# Machine-learning estimates for real and hypothetical materials (not simulated directly)

| Formula | Symmetry | System | Functional | Remark | Result |
|---|---|---|---|---|---|
| amorphous Ga2Ge2Te96 | - | - | ML-r²SCAN+rVV10 | a learned potential made the glass | Young's modulus E 19.1 GPa |
| glassy germanium-tellurium-selenium-sulfur (35 at.% Ge, 16 at.% Te, 8 at.% Se and 41 at.% S) | - | - | ML-r2SCAN meta-GGA | a learned potential made the glass | zero-frequency dielectric constant 10.4 |
| Cr<sub>3</sub>GeSr<sub>2</sub>(012) surface | Fmmm, orthorhombic | - | ML-r2SCAN meta-GGA | - | vacuum work function 3.01 eV |
| glassy Sn<sub>15.7</sub>Ga<sub>15.3</sub>Zn<sub>7.3</sub>O<sub>61.7</sub> | - | - | ML-r²SCAN+rVV10 | a learned potential made the glass | density ρ 6.00 g cm⁻³ |
| Yb2In14Ga6Ag6Sn | Cm | - | ML-r2SCAN meta-GGA | - | plasma frequency ω<sub>p</sub> 3.94 eV |
| Ba<sub>3</sub>Nb<sub>2</sub>O<sub>9</sub>Te | C2/m, monoclinic | - | ML-HSE06 hybrid DFT | - | estimated E<sub>gap</sub> 1.60 eV |
| RhTe<sub>2</sub>/ML ZrS<sub>2</sub> junction | - | - | ML-r²SCAN+rVV10 with HSE06 band edges | this method failed a lab check | n-type barrier height 0.31 eV |
| bcc molybdenum | - | isolated Te impurity | ML-r2SCAN meta-GGA | - | heat of solution ΔH<sub>sol</sub> from the pure element 1.59 eV |